{"formula": "Rb₃NbSe₄", "sg": "No. 215", "xc": "ML-r²SCAN", "electron Frohlich coupling": 4.2}
{"formula": "La₃Al₅S₁₂", "sg": "No. 230", "xc": "ML-r²SCAN", "electron Frohlich coupling": 1.53}
{"formula": "TeSe₇O₁₆", "sg": "No. 162", "xc": "ML-r²SCAN+rVV10 and r²SCAN", "electron Frohlich coupling": 3.40}
{"formula": "Ca₄ScCoTe₂S₃", "sg": "No. 2", "xc": "ML-r²SCAN+rVV10 and r²SCAN", "electron Frohlich coupling": 1.39}
{"formula": "ordered GeTe₀.₂₅Se₀.₇₅", "sg": "No. 6", "xc": "ML-r²SCAN+rVV10 and r²SCAN", "electron Frohlich coupling": 0.286}
{"formula": "BiCdO₂I", "sg": "No. 12", "xc": "ML-r²SCAN+rVV10 and r²SCAN", "electron Frohlich coupling": 1.88}
{"formula": "Cd2Ge8S6NO3", "sg": "Cc", "xc": "ML-r²SCAN+rVV10 and r²SCAN", "electron Frohlich coupling": 1.84}
{"formula": "Zn2P2O7", "sg": "C2/m", "xc": "ML-r²SCAN", "electron Frohlich coupling": 2.80}